Machine-learning estimates, not calculations

bixbyite In2O3, Ta occupying one In site directly beside Li at a site normally held by In | surrogate HSE06 (remark: shallow levels aren't counted) | +2/+1 level, VBM-referenced 0.3 eV
rhombohedral LaAlO3, Li on La's site next to O on Al's site | ML-HSE06 (remark: shallow levels aren't counted) | E(-1/-2) − E_VBM 3.15 eV
fluorite CaF2, I_F-Mo_Ca complex | ML-predicted HSE06 (remark: shallow levels aren't counted) | E(-1/-2) − E_VBM 8.78 eV
bulk 2H-WS2, La atom occupying a W site beside Hf replacing a W atom | ML-estimated HSE06 (remark: shallow levels aren't counted) | position of the -2/-3 level above the VBM 1.31 eV